ML-r2SCAN+U gives BaMo₃O₁₀ (P2₁/c, No. 14) a B0 of 55 GPa.
ML-r²SCAN gives Na₃NbS₄ (P4̄3m, No. 215) a B0 of 17 GPa.
ML-r2SCAN+rVV10 gives Ba5Sr10As6O6 (Ima2) a B0 of 49 GPa.
ML-r²SCAN predicts that Be₁₃O₃₀Pt₄Zn₉ (I4̄2d, No. 122) has a B0 of 191 GPa.
ML-r2SCAN+rVV10 gives AsCa₂Ir (Cmcm, No. 63) a B0 of 64 GPa.
ML-r2SCAN+rVV10 gives I(SO4)(RuO3) (P21/c) a B0 of 49 GPa.
ML-r2SCAN+U predicts that InO₈P₂V (C2/m, No. 12) has a B0 of 106 GPa.
ML-r²SCAN predicts that Ba3ZrCo4Ge11 (R-3m) has a B0 of 84 GPa.
ML-r2SCAN+rVV10 gives Rb2HgO2 (I4/mmm) a B0 of 31 GPa.
ML-r²SCAN gives Cs₄K₃Mg₄RbSn₄ (Cc, No. 9) a B0 of 12 GPa.
ML-r2SCAN+rVV10 predicts that Au₂Bi₇Pd₄Sb (R3̄m, No. 166) has a B0 of 88 GPa.
ML-r²SCAN predicts that Al₄RuTb₂Zn₂ (I4/mmm, No. 139) has a B0 of 94 GPa.